Fe5O8 (space group C2/m), oxygen vacancy
functional: ML-HSE06
remark: further charges may be stable
(+/0) donor level above the valence band: 1.4 eV

Ca5O6Zn (space group C2/m), promethium substituting for zinc
functional: ML-r²SCAN with HSE06 band edges
remark: further charges may be stable; 4f levels left out
(+/0) donor level above the valence band: 4.8 eV

BeSiN2 (space group Pc), (010) surface
functional: ML-r2SCAN
surface energy σ: 2.5 J m-2

YAg/H-terminated diamond(111) Schottky junction
functional: ML-r²SCAN with HSE06 band edges
remark: this method failed a lab check
electron Schottky barrier: 3.8 eV

Sc(20-21) surface (space group P6/mmm)
functional: ML-r2SCAN
surface energy σ: 1.3 J m-2

Cu2LaLiO4 (space group I4/mmm), 300 K
functional: ML-r²SCAN+U
monoisotopic lattice thermal conductivity: 5 W/(m K)

Ge7H10Ga2O5 (space group P-1)
functional: ML-r²SCAN+rVV10
shear modulus μ: 10 GPa

Ir2K2MoO12Ti (space group P-1)
functional: ML-r2SCAN
remark: without LO-TO splitting
highest phonon wavenumber at q = 0 (without LO–TO splitting): 850 1/cm

Bi35.5Al6.8O46.2N11.5 glass
functional: ML-r²SCAN+rVV10
remark: a learned potential made the glass
Young's modulus E: 51 GPa

Ca3AlGe3N7 (space group P21)
functional: ML-r2SCAN
static relative permittivity: 15

Mg4Bi3 (space group I-43d)
functional: ML-r²SCAN+rVV10
B0: 42 GPa

AlAs1−xPx (x = 0.5)/AlAs1−xSbx (x = 0.25) interface, strained to Ge (001)
functional: ML-HSE06 with spin–orbit coupling
remark: this method failed a lab check
valence band offset Ev(first layer) − Ev(second layer): -0.6 eV

amorphous SiO2/HfO2 with an oxide layer of 50% Ge and 50% V
functional: ML-r2SCAN
remark: a learned potential made the glass; this method failed a lab check; the HfO2 is largely crystalline
threshold voltage shift: -0.18 V

R-3m KPrTe2(10-14) on F-43m AlSb(110)
functional: ML-r²SCAN+rVV10 with HSE06 band edges
remark: 4f levels left out
valence band offset Ev(film) − Ev(substrate): -0.6 eV

β-Ga2O3/β-(AlxGa1−x)2O3 (x = 0.625) interface, strained to β-Al1.25Ga0.75O3 (−201)
functional: an ML model of a dielectric-dependent hybrid with spin–orbit coupling
remark: this method failed a lab check
valence band offset Ev(first layer) − Ev(second layer): 0.3 eV

C2Ni3Tl (space group P63/mmc)
functional: ML-r2SCAN
B0: 145 GPa